Estimates for ideal, clean interfaces

compound; theory; remark; result
CoGa3(001) on top of Pr(0001); ML-estimated r²SCAN+rVV10; -; work of separation (WoS) 2.86 J m-2
Fd-3m SrPd2(111) on P4mm BaTiO3(100); ML-estimated r²SCAN+rVV10; this method failed a lab check: work of separation; work of separation (WoS) 1.63 J m-2
Ccce AuSn4(110) on P-62m Pd2Si(10-10); ML-estimated r²SCAN+rVV10; -; work of separation (WoS) 2.19 J m-2
V(100) on top of Cu(100); ML-estimated r²SCAN+rVV10; -; work of separation (WoS) 3.22 J m-2
Yb(111) on top of Nb4AlC3(0001); ML-estimated r²SCAN+rVV10; -; work of separation (WoS) 2.64 J m-2
α-W(100) on top of Ni2B(211); ML-estimated r²SCAN+rVV10; -; work of separation (WoS) 5.7 J m-2
Im-3m W(111) on Pnma GeSe(001); ML-estimated r²SCAN+rVV10; this method failed a lab check: work of separation; work of separation (WoS) 2.63 J m-2
Pnma SrRuO3(010) on F-43m AlP(100); ML-estimated r²SCAN+rVV10; this method failed a lab check: work of separation; work of separation (WoS) 2.46 J m-2
ZrW2(111) on top of YGe3(010); ML-estimated r²SCAN+rVV10; -; work of separation (WoS) 4.47 J m-2
TmMg(100) on top of K2S(111); ML-estimated r²SCAN+rVV10; this method failed a lab check: work of separation; work of separation (WoS) 0.47 J m-2
Pd2Ge(11-21) on top of LaGa2(0001); ML-estimated r²SCAN+rVV10; -; work of separation (WoS) 2.75 J m-2
Cu3Au(111) on AlN(11−20) (wurtzite structure); ML-estimated r²SCAN+rVV10; this method failed its lab check; interfacial cleavage energy 1.63 J m-2
TmIn3(110) on top of NbAs(001); ML-estimated r²SCAN+rVV10; -; work of separation (WoS) 2.92 J m-2
VH2(110) on top of Hf5Te4(100); ML-estimated r²SCAN+rVV10; -; work of separation (WoS) 1.02 J m-2
Nb3S4(11-20) on top of cubic La(111); ML-estimated r²SCAN+rVV10; -; work of separation (WoS) 2.1 J m-2
Ni(001) on TeO2(101) (paratellurite structure); ML-estimated r²SCAN+rVV10; this method failed a lab check: a work of adhesion's change between two substrates; interfacial cleavage energy 1.55 J m-2
LaPd3(111) on top of Sb(0001); ML-estimated r²SCAN+rVV10; -; work of separation (WoS) 1.42 J m-2
Fm-3m Ni(100) on Fm-3m ThN(100); ML-estimated r²SCAN+rVV10; -; work of separation (WoS) 3.1 J m-2
Cu3Ge(001) on top of ZnCN2(110); ML-estimated r²SCAN+rVV10; this method failed a lab check: work of separation; work of separation (WoS) 0.73 J m-2
TiTc(110) on top of TiN(100); ML-estimated r²SCAN+rVV10; -; work of separation (WoS) 2.79 J m-2
cubic TaN(100) on top of TiIr3(100); ML-estimated r²SCAN+rVV10; -; work of separation (WoS) 4.64 J m-2
Ta2B(001) on top of TaN(10-10) [P-6m2]; ML-estimated r²SCAN+rVV10; -; work of separation (WoS) 4.32 J m-2
Nb3B2(111) on top of WC(10-10); ML-estimated r²SCAN+rVV10; -; work of separation (WoS) 4.88 J m-2
P63/mmc Tm(0001) on R-3m BaSiF6(11-20); ML-estimated r²SCAN+rVV10; this method failed a lab check: work of separation; work of separation (WoS) 1.17 J m-2